Formula; Method; Remark; Estimated Tauc bandgap Eg [eV]
amorphous Hf53Al26Ag21 oxide; ML-r2SCAN with HSE06's shift; "a learned potential made the glass; this method failed a lab check"; 4.48
melt-quenched amorphous Si0.51Hf0.49O1.31N0.46; ML-r2SCAN with HSE06's shift; "a learned potential made the glass; this method failed a lab check"; 4.37
melt-quenched amorphous Sr0.51Zr0.43Sc0.06O1.06N0.27; ML-r2SCAN with HSE06's shift; "a learned potential made the glass; this method failed a lab check"; 3.63
melt-quenched amorphous Nb2O5-B2O3-TiO2 (molar ratio 30.7:26.8:42.5); ML-r2SCAN with HSE06's shift; "a learned potential made the glass; this method failed a lab check"; 4.22
amorphous In66Ga16Mg14W4 oxide; ML-r2SCAN with HSE06's shift; "a learned potential made the glass; this method failed a lab check"; 2.65
melt-quenched amorphous ZnO-WO3-BaO-In2O3 (molar ratio 42.1:28.7:26.7:2.6); ML-r2SCAN with HSE06's shift; "a learned potential made the glass; this method failed a lab check"; 4.20
melt-quenched amorphous Te83Nd17; ML-r2SCAN with HSE06's shift; "a learned potential made the glass; this method failed a lab check"; 0.84
amorphous Ge49Ga32W19 oxide; ML-r2SCAN with HSE06's shift; "a learned potential made the glass; this method failed a lab check"; 4.44